Output of a DFT surrogate

ML-DFT-HSE06 gives a H interstitial (H_i) in Sr5W2N7 (#2) (remark: further charges may be stable) a (1+/0) CTL above the VBM of 1.17 eV.